# Estimates from a network trained on simulations

the Nb4N5–zinc sulfide (110) interface was studied in ML-r²SCAN with HSE06 band edges (remark: this method failed a lab check), where its E_c − E_F at the interface equals 1.41 eV.
Within ML-r²SCAN+rVV10, amorphous In46Al18Si9Te27 (at.%) (remark: a learned potential made the glass) is found to have a tensile modulus of 42.3 GPa.
amorphous La0.82Hf0.18O0.67N0.62 was studied in ML-r²SCAN with HSE06's shift (remark: a learned potential made the glass; this method failed a lab check), where its estimated E_Tauc equals 2.81 eV.
MgNi3Pd13Au8 (P-1) was studied in ML-DFT (r2SCAN), where its intraband plasma frequency equals 4.00 eV.